# Properties predicted by machine learning for real and hypothetical materials

ML-HSE06 run on tetragonal Y2Ti2O5Se2 [I4/mmm] finished: optical permittivity ε_opt = 5.99
ML-HSE06 run on NaLaTa2O7 [Ima2], Mg on Na's site (remark: further charges may be stable) finished: trap level E_t − E_v (1-/0) = 4.44 eV
ML-r2SCAN run on rhombohedral TlCd(BrO2)3 [R3] (remark: without LO-TO splitting) finished: maximum zone-center phonon frequency (no LO-TO splitting) = 760 cm^-1
ML-r2SCAN run on amorphous Fe61P15Si24 (remark: a learned potential made the glass; the modulus is about 15% above a fully relaxed glass's) finished: E = 166 GPa